These calculated values have been blurred a little, so none is exact

[approximate HSE06] Y2O3 in Ia-3, interstitial arsenic diffusion, bixbyite, charge +3: migration barrier (in all three dimensions) = 2.62 eV
[approximate r2SCAN] Y3Al5O12 in Ia-3d, interstitial In diffusion, garnet, charge +1: kinetic barrier to long-range diffusion (in all three dimensions) = 0.43 eV
[approximate HSE06] GaSb, Pd_i in the 0 charge state, zinc-blende: migration enthalpy (in all three dimensions) = 0.51 eV
[approximate HSE06] Ge, mobile interstitial S in the 0 charge state, diamond-cubic: migration energy (in all three dimensions) = 1.45 eV
[approximate r2SCAN] BN, Sn(i) in the 0 charge state, hexagonal, unpaired electrons: 2: long-range migration barrier (within the (0 0 1) plane) = 0.18 eV
[approximate HSE06] La2O3, Mo in interstitial configuration in the +6 charge state, hexagonal: hopping barrier for long-range diffusion (within the (0 0 1) plane) = 2.06 eV
[approximate r2SCAN] YOF in R-3m, Si on interstitial sites, q = +4, rhombohedral (remark: In r2SCAN a form with the displaced host atom further from the guest, or the host further rearranged, lies up to 0.3 eV below the lowest compact form; In r2SCAN the search met a form with two or more host atoms on other elements' sites, 2.6 eV under the path's top; The r2SCAN search in 96 sites also met a path whose top is at only about 1.6 eV; The lowest form's or the saddle's largest moves, in the smaller cell and then in HSE06, add up to over 0.8 Å, so HSE06's value is less sure): energy barrier for diffusion (excluding formation) (within the (0 0 1) plane) = 2.35 eV
[approximate HSE06] zinc-blende ZnS, Sb in interstitial configuration in charge state -1 (remark: In r2SCAN a form with the displaced host atom further from the guest, or the host further rearranged, lies up to 0.2 eV below the lowest compact form): energy barrier for diffusion (excluding formation) (in all three dimensions) = 0.66 eV
[approximate r2SCAN] Ti in P63/mmc, Zr_Ti–V_Ti pair, hcp: hopping barrier for long-range diffusion (in all three dimensions) = 0.63 eV
[approximate r2SCAN] ZrSiO4 in I41/amd, Cl on O moving with a neighbouring V_O with charge +1, zircon-type (remark: At the highest saddle the closed shell isn't the lowest electronic state): migration enthalpy (in all three dimensions) = 4.04 eV
[approximate r2SCAN] monoclinic ZrO2, La_Zr bound to a nearest-neighbour Zr vacancy with charge -5: migration energy (along [0 0 1]) = 2.42 eV
[approximate r2SCAN] 4H-SiC, N_int carrying total charge -1: migration barrier (within the (0 0 1) plane) = 2.22 eV
[approximate r2SCAN] SrTiO3 in I4/mcm, interstitial Mg diffusion, tetragonal, charge +2: kinetic barrier to long-range diffusion (in all three dimensions) = 0.44 eV
[approximate r2SCAN] GaP in F-43m, Ge on Ga moving with a neighbouring V_Ga in the -2 charge state, zinc-blende: migration barrier (in all three dimensions) = 2.58 eV
[approximate r2SCAN] Al2O3, Ta on interstitial sites carrying total charge +5, θ-phase (remark: r2SCAN's barrier changed by +0.77 eV from the smaller supercell to the larger, so it may not be converged in the cell's size; In r2SCAN a form with the displaced host atom further from the guest, or the host further rearranged, lies up to 0.3 eV below the lowest compact form; The r2SCAN search in 240 sites also met a path whose top is at only about 2.1 eV): migration energy (along [0 1 0]) = 1.99 eV
[approximate r2SCAN] fcc Au, Ge_Au bound to a nearest-neighbour Au vacancy: migration enthalpy (in all three dimensions) = 0.21 eV
[approximate r2SCAN] ZrN, B(i), rock-salt: long-range migration barrier (in all three dimensions) = 2.75 eV
[approximate r2SCAN] In2O3 in Ia-3, gallium hopping via vacancies, bixbyite, on In's site, paired with a vacancy of In, charge -3: migration barrier (in all three dimensions) = 1.95 eV